Predictions of a model fitted to DFT for materials that may not exist (not calculations).

Q: What does ML-r²SCAN give for KRbRaAl3H13 [Pm, no. 6]?
A: The hole mass is 2.24 m_e.